Estimates for ideal, clean interfaces

ML-r2SCAN+rVV10 gives Ru(0001) on KTaO3(110) (cubic perovskite structure) (remark: this method failed a lab check: a work of adhesion's change between two substrates) a work of separation (WoS) of 1.1 J/m^2. ML-r2SCAN+rVV10 predicts that CuCrO2(01-12) (R-3m) with a CrO2(110) (P42/mnm) overlayer (remark: this method failed a lab check: work of separation) has a work of interfacial separation of 1.3 J/m^2. ML-r2SCAN+rVV10 gives NdHg(111) (Pm-3m) with a Co(0001) (P63/mmc) overlayer a work of interfacial separation of 2.8 J/m^2. ML-r2SCAN+rVV10 gives MgGeAs2(110) (I-42d) with an IrGe(101) (Pnma) overlayer (remark: this method failed a lab check: work of separation) a work of interfacial separation of 1.9 J/m^2. ML-r2SCAN+rVV10 predicts that AlInAs2(001) (P-4m2) [zincblende (100)] with a TlBr(110) (Pm-3m) overlayer has a work of interfacial separation of 0.6 J/m^2. ML-r2SCAN+rVV10 gives RbLuS2(10-11) (R-3m) with a La2O2Te(102) (I4/mmm) overlayer a work of interfacial separation of 0.6 J/m^2. ML-r2SCAN+rVV10 gives RuTe2(100) (Pa-3) with a HfIr3(100) (Pm-3m) overlayer (remark: this method failed a lab check: work of separation) a work of interfacial separation of 2.9 J/m^2. ML-r2SCAN+rVV10 predicts that Pd(111) on GeO2(0001) (quartz structure) (remark: this method failed a lab check: a work of adhesion's change between two substrates) has a work of separation (WoS) of 0.6 J/m^2.